- monolayer ZrSe2 on TiN(100): ML-r2SCAN+rVV10 with HSE06 band edges (remark: this method failed a lab check) electron barrier 0.18 eV
- monolayer Sb2Te3 on Sc(0001): ML-r2SCAN+rVV10 with HSE06 band edges (remark: this method failed a lab check) electron barrier -0.18 eV
- single-layer α-In₂Se₃ (tetrahedral In down) supported on HfN(100): ML-r2SCAN+rVV10 with HSE06 band edges (remark: this method failed a lab check) electron barrier 0.02 eV
- single-layer ZrS₃ supported on ZrTe₂: ML-r2SCAN+rVV10 with HSE06 band edges (remark: this method failed a lab check) electron barrier 0.36 eV